Machine-learning estimates, not calculations

Within estimated HSE06 hybrid DFT, the potassium–vacancy complex (K$_\text{W}$–V$_\text{S}$) in tungstenite (WS$_2$) (P6$_3$/mmc, No. 194) is found to have an E$_b$ (K$_\text{W}^{0}$ + V$_\text{S}^{0}$ → (K$_\text{W}$–V$_\text{S}$)$^{0}$, positive = bound) of 1.79 eV.
Within ML-HSE06 hybrid DFT, the potassium–tantalum complex (K$_\text{La}$–Ta$_\text{La}$) in hexagonal La$_2$O$_3$ is found to have an E$_b$ (neutral defects, positive = bound) of 7.51 eV.
The bromine–magnesium complex (Br$_\text{C}$–Mg$_\text{C}$) in diamond (C) was studied in estimated HSE06 hybrid DFT, where its E$_b$ (Br$_\text{C}^{2+}$ + Mg$_\text{C}^{+}$ → (Br$_\text{C}$–Mg$_\text{C}$)$^{3+}$, positive = bound) equals 3.47 eV.
The barium–gallium complex (Ba$_\text{Zr}$–Ga$_\text{Zr}$) in monoclinic ZrO$_2$ (P2$_1$/c, No. 14) was studied in surrogate HSE06 hybrid DFT, where its E$_b$ (Fermi level at the host's own trapped hole's level, positive = bound) equals 0.64 eV.
Within estimated HSE06 hybrid DFT, the indium–antimony complex (In$_\text{Zr}$–Sb$_\text{Hf}$) in ordered Hf$_{0.5}$Zr$_{0.5}$O$_2$ (Pc, No. 7) (compositionally ordered alloy) is found to have an E$_b$ (n-type limit, E$_F$ = E$_c$, positive = bound) of 0.01 eV.
The chlorine–lutetium complex (Cl$_\text{N}$–Lu$_\text{B}$) in c-BN was studied in ML-estimated HSE06 hybrid DFT, where its E$_b$ (E$_F$ = E$_v$ + E$_g$/2, positive = bound) equals 0.48 eV.
Within ML-estimated HSE06 hybrid DFT, the carbon–potassium complex (C$_\text{Si}$–K$_\text{i}$) in diamond cubic Si is found to have an E$_b$ (C$_\text{Si}^{0}$ + K$_\text{i}^{+}$ → (C$_\text{Si}$–K$_\text{i}$)$^{+}$, positive = bound) of -0.21 eV.
Within estimated HSE06 hybrid DFT, the silver–silicon complex (Ag$_\text{La}$–Si$_\text{Al}$) in rhombohedral AlLaO$_3$ is found to have an E$_b$ (p-type limit, E$_F$ = E$_v$, positive = bound) of -0.01 eV.